Surrogate-model predictions

According to ML-predicted DFT-HSE06, the As–Ge complex (As_Al–Ge_Al) in aluminum nitride has a binding energy (positive if they attract) (Fermi level at the conduction band's bottom) of 0.3 eV.
At the ML-predicted DFT-r2SCAN level, Zr migration by the vacancy mechanism in BeO (P63mc) (wurtzite, on Be's site, paired with a vacancy of Be, charge 0) shows a migration barrier of 2.51 eV.
At the ML-predicted DFT-HSE06 level, the Ba–Zn complex (Ba_Ga–Zn_Ga) in gallium nitride (remark: shallow levels aren't counted) shows a transition level above valence band (0/-1) of 1.02 eV.
At the estimated DFT-HSE06 level, As on Zn's site next to interstitial Li in wurtzite ZnO (P63mc) shows a binding energy (positive if they attract) (As_Zn(+2) + Li_i(+1) → As_Zn–Li_i(+3)) of -0.97 eV.
At the surrogate DFT-HSE06 level, the H–Ni complex (H_i–Ni_i) in monoclinic hafnium oxide (P21/c, monoclinic) (remark: shallow levels aren't counted) shows a transition level above valence band (+2/+1) of 2.87 eV.
At the ML-DFT-r2SCAN level, the Mg–vacancy pair moving on the Si sublattice in 3C-silicon carbide (q=-1) shows a migration barrier of 4.3 eV.
At the estimated DFT-HSE06 level, Ti on In's site next to interstitial N in bixbyite In2O3 (Ia-3) (remark: shallow levels aren't counted) shows a transition level above valence band (+2/+1) of 1.59 eV.
According to ML-DFT-HSE06, interstitial C next to interstitial Ni in diamond cubic Si (Fd-3m) has a binding energy (positive if they attract) (between neutral defects) of 0.88 eV.
According to surrogate DFT-HSE06, the Te–Ti complex (Te_O–Ti_Sn) in rutile tin dioxide (P42/mnm, tetragonal) (remark: shallow levels aren't counted) has a transition level below conduction band (+6/+4) of 2.41 eV.
At the ML-estimated DFT-HSE06 level, the In–Sc complex (In_Cd–Sc_Cd) in cadmium telluride shows a binding energy (positive if they attract) (between neutral defects) of -0.22 eV.
At the estimated DFT-HSE06 level, In on C's site next to a vacancy of C in C (Fd-3m) shows a binding energy (positive if they attract) (In_C(-1) + v_C(-1) → In_C–v_C(-2)) of 8.04 eV.
According to ML-predicted DFT-HSE06, the Ba–N complex (Ba_La–N_O) in hexagonal lanthanum oxide (remark: shallow levels aren't counted) has a transition level above valence band (-1/-2) of 2.54 eV.
At the ML-estimated DFT-HSE06 level, Mn on Si's site next to Sc on Si's site in beta-Si3N4 (P63/m) shows a binding energy (positive if they attract) (Mn_Si(-2) + Sc_Si(-1) → Mn_Si–Sc_Si(-3)) of -1.07 eV.
According to ML-estimated DFT-HSE06, interstitial F next to interstitial Mn in ZrSiO4 (I41/amd) has a binding energy (positive if they attract) (F_i(0) + Mn_i(+3) → F_i–Mn_i(+3)) of 1.47 eV.
According to ML-estimated DFT-HSE06, La on Zr's site next to Zn on Zr's site in HfZrO4 (Pc) (an ordered alloy) (remark: shallow levels aren't counted) has a transition level above valence band (0/-1) of 0.94 eV.
At the ML-estimated DFT-r2SCAN level, diffusion of interstitial vanadium in bixbyite scandium oxide (q=+2) shows a migration barrier of 2.3 eV.
According to ML-estimated DFT-r2SCAN, diffusion of interstitial Hf in gallium antimonide (q=+1) has a migration barrier of 1.55 eV.
At the ML-DFT-HSE06 level, the Zn–Zn complex (Zn_Si–Zn_Si) in sinoite (disilicon dinitride oxide) shows a binding energy (positive if they attract) (Zn_Si(-2) + Zn_Si(-2) → Zn_Si–Zn_Si(-4)) of -2.21 eV.
At the estimated DFT-HSE06 level, Sc on Ga's site next to a vacancy of Zn in InGaZnO4 (P2/m) (an ordered alloy) (remark: shallow levels aren't counted) shows a transition level below conduction band (+1/0) of 1.85 eV.
At the ML-DFT-HSE06 level, the Cl–N complex (Cl_O–N_i) in alpha-alumina (R-3c, rhombohedral) (remark: shallow levels aren't counted) shows a transition level below conduction band (+1/0) of 5.1 eV.
According to estimated DFT-HSE06, As on Ti's site next to interstitial Co in anatase TiO2 (I41/amd) has a binding energy (positive if they attract) (As_Ti(+1) + Co_i(+2) → As_Ti–Co_i(+3)) of -0.03 eV.
According to surrogate DFT-HSE06, the Sr–Li complex (Sr_Ga–Li_i) in monoclinic gallium oxide has a binding energy (positive if they attract) (between neutral defects) of 3.91 eV.
At the estimated DFT-HSE06 level, the La–Sb complex (La_Al–Sb_Al) in aluminum arsenide shows a binding energy (positive if they attract) (La_Al(0) + Sb_Al(+2) → La_Al–Sb_Al(+2)) of 0.06 eV.
According to estimated DFT-HSE06, the F–Mo complex (F_As–Mo_Ga) in gallium arsenide (remark: shallow levels aren't counted) has a transition level above valence band (+2/+1) of 0.27 eV.
At the ML-DFT-HSE06 level, the Cd–Mg complex (Cd_Ti–Mg_Sr) in antiferrodistortive strontium titanate shows a binding energy (positive if they attract) (Fermi level at mid-gap) of 0.06 eV.
According to ML-estimated DFT-HSE06, the Te–vacancy pair (Te_Ge–Va_Ge) in germanium has a binding energy (positive if they attract) (Te_Ge(+2) + v_Ge(-3) → Te_Ge–v_Ge(-1)) of 2.42 eV.
At the estimated DFT-HSE06 level, F on O's site next to Y on Hf's site in HfSiO4 (I41/amd) shows a binding energy (positive if they attract) (between neutral defects) of 6.56 eV.
According to estimated DFT-HSE06, the Fe–P complex (Fe_Zr–P_Zr) in m-zirconia has a binding energy (positive if they attract) (between neutral defects) of 3.54 eV.
According to surrogate DFT-HSE06, Ge on Y's site next to W on Y's site in cubic Y2O3 (Ia-3) (remark: shallow levels aren't counted) has a transition level above valence band (-2/-3) of 5.36 eV.
At the ML-estimated DFT-HSE06 level, the La–P complex (La_Ca–P_F) in calcium fluoride (Fm-3m, cubic) shows a binding energy (positive if they attract) (La_Ca(+1) + P_F(0) → La_Ca–P_F(+1)) of 0.44 eV.
At the estimated DFT-r2SCAN level, Ta migration by the interstitial mechanism in ZnS (F-43m) (zinc-blende, charge +3) shows a migration barrier of 1.3 eV.
According to ML-predicted DFT-HSE06, Al on Si's site next to B on Si's site in zinc-blende SiGe (F-43m) (an ordered alloy) has a binding energy (positive if they attract) (Fermi level at the conduction band's bottom) of -0.28 eV.